| Formula | Functional | Remark | Electron injection barrier [eV] |
|---|---|---|---|
| a-Al0.6Ge0.4O1.7/3C-SiC insulator-semiconductor interface | ML-r²SCAN with hybrid band edges | a learned potential made the glass; this method failed a lab check | 1.41 |
| amorphous P0.6Hf0.4O2.3 on monolayer WS2 | ML-r²SCAN with hybrid band edges | a learned potential made the glass; this method failed a lab check | 2.29 |
| a-Zn0.6Ti0.4O1.4/4H-SiC insulator-semiconductor interface | ML-r²SCAN with hybrid band edges | a learned potential made the glass; this method failed a lab check | -0.21 |
| a-Nd2O3/InP insulator-semiconductor interface | ML-r²SCAN with hybrid band edges | a learned potential made the glass; this method failed a lab check; 4f levels left out | 2.20 |
| amorphous Be0.9Hf0.1O1.1 on GaP | ML-r²SCAN with hybrid band edges | a learned potential made the glass; this method failed a lab check | 2.56 |
| a-GaTmO3/SiGe insulator-semiconductor interface | ML-r²SCAN with hybrid band edges | a learned potential made the glass; this method failed a lab check; 4f levels left out | 1.09 |
| a-Nb0.8Y0.2O2.3/GaN insulator-semiconductor interface | ML-r²SCAN with hybrid band edges | a learned potential made the glass; this method failed a lab check | 0.94 |
| a-Ga2Hf2O7/Si3Ge insulator-semiconductor interface | ML-r²SCAN with hybrid band edges | a learned potential made the glass; this method failed a lab check | 0.96 |
| a-Ti0.9Al0.1O1.95/GaSb insulator-semiconductor interface | ML-r²SCAN with hybrid band edges | a learned potential made the glass; this method failed a lab check | 0.81 |
| a-Lu2Zn2O5/1L-MoTe2 insulator-semiconductor interface | ML-r²SCAN with hybrid band edges | a learned potential made the glass; this method failed a lab check | 1.44 |
| amorphous Nb0.8Sc0.2O2.3 on GaN | ML-r²SCAN with hybrid band edges | a learned potential made the glass; this method failed a lab check | 0.95 |
| a-Ba0.5Ta0.5O1.5N0.17/4H-SiC insulator-semiconductor interface | ML-r²SCAN with hybrid band edges | a learned potential made the glass; this method failed a lab check | 0.36 |